Q: What does ML-DFT (r2SCAN) give for As solute in Ni at 650 K?
A: The free energy of segregation to grain boundaries is -0.63 eV.

Task: estimate the ML-DFT (r2SCAN) result for Sn6TiO8 (space group F-43m).
Answer: energy of formation -1.71 eV per atom

Q: What does ML-r2SCAN+rVV10 give for amorphous Si48N49H3 (at.%, ρ = 2.860 g/cm³) (remark: a learned potential made the glass)?
A: The Young's modulus is 229 GPa.

Q: What does ML-hybrid DFT (HSE06) give for Rb2Ge3CrO12 (space group C2/m)?
A: The predicted band gap is 1.90 eV.

Task: estimate the ML-DFT (r2SCAN) result for a neutral tin vacancy in SnPd2In (space group Fm-3m) (Sn-rich).
Answer: defect formation energy 0.48 eV

Task: estimate the ML-DFT (r2SCAN) result for amorphous Co71Hf17B12 (remark: a learned potential made the glass; the modulus is about 15% above a fully relaxed glass's).
Answer: Young's modulus 155 GPa

Task: estimate the ML-r2SCAN+rVV10 result for Tc(0001) [P63/mmc] deposited on Si3N4(0001) [P63/m] (remark: this method failed a lab check).
Answer: work of separation 3.41 J/m²

Q: What does ML-HSE06 + spin-orbit coupling give for the interface of ZnxMg1−xSe (x = 0.25) with Cd0.3125Mg0.6875S0.4375Se0.5625 on a (110) InP substrate (remark: this method failed a lab check)?
A: The hole barrier from the first layer into the second is 0.11 eV.